ML estimates for possibly hypothetical materials (not calculations).

ML-DFT-r2SCAN run on Hf4CoN2 in Cmcm, neutral N vacancy, N-rich finished: defect formation energy = 4.3 eV
ML-r²SCAN+rVV10 with HSE06 band edges run on Fm-3m Al(110) on Cmc21 Al4CO4(010) (remark: this method failed a lab check) finished: Schottky barrier Φn = 1.4 eV
ML-HSE06+SOC run on InP–In0.375Al0.1875Ga0.4375As0.6875P0.3125 heterointerface, pseudomorphic on InP(110) (remark: this method failed a lab check) finished: conduction band lineup (In0.375Al0.1875Ga0.4375As0.6875P0.3125 measured from InP) = 0.0 eV
ML-DFT-r2SCAN run on Ca2InO3H in P4/nmm finished: elastic shear modulus = 46 GPa
ML-r²SCAN with HSE06 band edges run on HfRh–CdTe(001) interface (remark: this method failed a lab check) finished: Schottky barrier Φn = 0.3 eV
ML-DFT-r2SCAN run on amorphous Al-Mg-Si-O (cation ratio Al:Mg:Si = 54:31:15) (remark: a learned potential made the glass) finished: static k value = 8
ML-DFT-r2SCAN run on MgBeO2 in Pna21, magnesium–oxygen anti-site defect pair, charge: 0 finished: formation energy of a close antisite pair = 10.9 eV
ML-r²SCAN+rVV10 run on amorphous ITZO (Zn:Sn:In = 68:21:11) (remark: a learned potential made the glass) finished: density ρ = 6.1 g/cc
ML-r²SCAN+rVV10 with HSE06 band edges run on ordered CdTe0.25Se0.75 in P-43m, H interstitial (H_i), in the growth that favours it most (remark: further charges may be stable) finished: ΔHf (EF = E_VBM + Eg/2) = 1.4 eV
ML-DFT-r2SCAN run on Zr18Zn2Cu9Si6 in Pmm2 finished: elastic shear modulus = 55 GPa
ML-DFT-r2SCAN run on TaInSiPt in Pmmm finished: free-carrier plasma frequency = 5.0 eV
ML-DFT-r2SCAN run on Sr2PdAu3Sn4(001) surface in P-4m2 finished: surface energy γ = 0.8 J/m²
ML-r²SCAN+rVV10 run on RhZn3As3 in Pca21 finished: estimated energy band gap = 0.0 eV
ML-r²SCAN+rVV10 run on two-layer MoZnTeO6 (remark: this method failed a lab check) finished: work of separation W_sep = 0.54 J/m²
ML-r²SCAN+rVV10 with HSE06 band edges run on Sb8Se3S9 in P-1, C on S's site, in the growth that favours it most (remark: further charges may be stable) finished: ΔHf (EF = E_VBM + Eg/2) = 3.1 eV
ML-DFT-r2SCAN run on K4Mg3F10 in Cc, (010) surface finished: ionization potential = 7.3 eV
ML-r²SCAN+D3 run on amorphous gallium-germanium-sulfur (11 at.% Ga, 25 at.% Ge and 64 at.% S) (remark: a learned potential made the glass) finished: E_form = -0.4 eV atom⁻¹
ML-r²SCAN+rVV10 with HSE06 band edges run on I4/mcm SrS2(001) on R-3m GaGeTe(0001) finished: valence band lineup (SrS2 measured from GaGeTe) = -1.5 eV
ML-DFT-r2SCAN run on RbInPdO3 in C2/m finished: estimated energy band gap = 1.3 eV
ML-DFT-r2SCAN run on SrY2O4 in Cmcm finished: direction-averaged phonon thermal conductivity of the isotopically pure crystal at 300 K from the Boltzmann transport equation with r2SCAN = 8 W/mK
ML-DFT-HSE06 run on C6H12N5NaO5 in P-1 finished: optical dielectric constant = 2.5
ML-DFT-r2SCAN run on LaYH2O2 in P4/nmm finished: elastic shear modulus = 62 GPa
ML-DFT-r2SCAN run on SrTaSnGeO7 in P-1 finished: bulk modulus K = 102 GPa
ML-DFT-r2SCAN run on SrNbAgWO8(101) surface in C2/m finished: ionization potential = 6.8 eV